1. monoclinic Ni3Ta3B2 in P21, No. 4: ML-hybrid DFT (HSE06) estimated energy gap 0.00 eV
2. Mn4Al15SiSb3Pd5 in Imm2, (130) surface: ML-r2SCAN+rVV10 surface formation energy 1.30 J m-2